Estimates for ideal, clean interfaces

Cu$_{3}$Sn(100)/LaCuOSe(100) interface
functional: surrogate r2SCAN+rVV10
remark: this method failed a lab check: work of separation
separation work: 0.89 J m-2

BN(110) (zinc blende type)/Ca(111) interface
functional: surrogate r2SCAN+rVV10
remark: this method failed its lab check
ideal work of separation (W$_{sep}$): 1.49 J m-2

BaO$_{2}$(001)/CaMnO$_{3}$(010) interface
functional: surrogate r2SCAN+rVV10
separation work: 1.76 J m-2

YbIn(100)/K$_{2}$SO$_{4}$(001) interface
functional: surrogate r2SCAN+rVV10
remark: this method failed a lab check: work of separation
separation work: 0.55 J m-2

scheelite-structured CaMoO$_{4}$(112)/Ni(111) interface
functional: surrogate r2SCAN+rVV10
remark: this method failed a lab check: a work of adhesion's change between two substrates
ideal work of separation (W$_{sep}$): 0.99 J m-2

Pd$_{4}$Se(100)/BiFeO$_{3}$(11$\bar{2}$0) interface
functional: surrogate r2SCAN+rVV10
remark: this method failed a lab check: work of separation
separation work: 1.69 J m-2

P6/mmm TiB2(0001) on I4/mcm CoSn2(101)
functional: surrogate r2SCAN+rVV10
separation work: 3.64 J m-2

ScB$_{2}$(0001)/NiF$_{2}$(100) interface
functional: surrogate r2SCAN+rVV10
remark: this method failed a lab check: work of separation
separation work: 1.61 J m-2